film of neodymium oxide (0001) on scandium(III) sulfide (001)
functional: ML-r²SCAN+rVV10 with HSE06 band edges
remark: 4f levels left out
valence band offset ΔE_v (positive if lower in Sc2S3): -1.3 eV

film of calcium sulfide (100) on ferroelectric orthorhombic hafnium oxide (100)
functional: ML-r²SCAN+rVV10 with HSE06 band edges
valence band offset ΔE_v (positive if lower in HfO2): 2.3 eV

film of zinc fluoride (110) on rhombohedral barium titanate (11-20)
functional: ML-r²SCAN+rVV10 with HSE06 band edges
valence band offset ΔE_v (positive if lower in BaTiO3): -1.9 eV

film of ruthenium diphosphide (101) on titanium dioxide (112) (I41/amd)
functional: ML-r²SCAN+rVV10 with HSE06 band edges
valence band offset ΔE_v (positive if lower in TiO2): 2.8 eV

film of tungsten diselenide (0001) on calcium uranate (01-12)
functional: ML-r²SCAN+rVV10 with HSE06 band edges
valence band offset ΔE_v (positive if lower in CaUO4): 2.2 eV

R-3 MgTiO3(01-12) on Fm-3m PbS(100)
functional: ML-r²SCAN+rVV10 with HSE06 band edges
valence band offset ΔE_v (positive if lower in PbS): -3.1 eV

film of zirconium diselenide (0001) on indium monosulfide (010)
functional: ML-r²SCAN+rVV10 with HSE06 band edges
valence band offset ΔE_v (positive if lower in InS): 0.9 eV

film of aluminum fluoride (10-14) on manganese selenide (100)
functional: ML-r²SCAN+rVV10 with HSE06 band edges
valence band offset ΔE_v (positive if lower in MnSe): -6.9 eV

film of MgMoN2(10-10) on ilmenite-type calcium stannate (01-12)
functional: ML-r²SCAN+rVV10 with HSE06 band edges
valence band offset ΔE_v (positive if lower in CaSnO3): 4.3 eV

film of gallium antimonide (110) on CZTS(001)
functional: ML-r²SCAN+rVV10 with HSE06 band edges
valence band offset ΔE_v (positive if lower in Cu2ZnSnS4): 0.7 eV

film of lithium chloride (100) on trigonal lanthanum oxide (01-11)
functional: ML-r²SCAN+rVV10 with HSE06 band edges
valence band offset ΔE_v (positive if lower in La2O3): -1.2 eV

Fddd RuGa2(111) on R-3m Sb2Te3(0001)
functional: ML-r²SCAN+rVV10 with HSE06 band edges
valence band offset ΔE_v (positive if lower in Sb2Te3): 0.7 eV

film of germanium(110) on magnesium heptaboride (001)
functional: ML-r²SCAN+rVV10 with HSE06 band edges
valence band offset ΔE_v (positive if lower in MgB7): 1.2 eV

film of Cu2CdSiSe4(010) on magnesium bromide (0001)
functional: ML-r²SCAN+rVV10 with HSE06 band edges
valence band offset ΔE_v (positive if lower in MgBr2): 2.4 eV

film of hafnium triselenide (001) on cubic carbon(110)
functional: ML-r²SCAN+rVV10 with HSE06 band edges
valence band offset ΔE_v (positive if lower in C): 1.0 eV

film of Ca2PI(0001) on Ba2ZnN2(101)
functional: ML-r²SCAN+rVV10 with HSE06 band edges
valence band offset ΔE_v (positive if lower in Ba2ZnN2): -1.7 eV

film of TaVO5(101) on silicon(110), coincidence cell 4
functional: ML-r²SCAN+rVV10 with HSE06 band edges
valence band offset ΔE_v (positive if lower in Si): -3.1 eV

P21/c Ba3P14(10-1) on F-43m GaAs(110)
functional: ML-r²SCAN+rVV10 with HSE06 band edges
valence band offset ΔE_v (positive if lower in GaAs): -1.1 eV

film of potassium hexachloroplatinate (111) on copper cadmium germanium selenide (001)
functional: ML-r²SCAN+rVV10 with HSE06 band edges
valence band offset ΔE_v (positive if lower in Cu2CdGeSe4): -2.1 eV

film of aluminum arsenide (110) on boron suboxide (01-12)
functional: ML-r²SCAN+rVV10 with HSE06 band edges
valence band offset ΔE_v (positive if lower in B6O): 0.4 eV

film of lead tetrafluoride (001) on Ba2ZnSb2(010), coincidence cell 2
functional: ML-r²SCAN+rVV10 with HSE06 band edges
valence band offset ΔE_v (positive if lower in Ba2ZnSb2): -3.8 eV

film of strontium nitride bromide (10-14) on mercuric oxide (100) (Fm-3m)
functional: ML-r²SCAN+rVV10 with HSE06 band edges
valence band offset ΔE_v (positive if lower in HgO): 0.4 eV

film of lithium fluoride (100) on strontium nitride iodide (10-11), coincidence cell 2
functional: ML-r²SCAN+rVV10 with HSE06 band edges
valence band offset ΔE_v (positive if lower in Sr2NI): -5.3 eV

film of yttrium scandate (110) on indium arsenide (111)A
functional: ML-r²SCAN+rVV10 with HSE06 band edges
valence band offset ΔE_v (positive if lower in InAs): -3.0 eV